Properties predicted by machine learning for materials that may not exist:

At the ML-DFT (r2SCAN) level, triclinic LaGa5Bi2O12 (P-1) shows an effective mass of holes of 5.4 m0.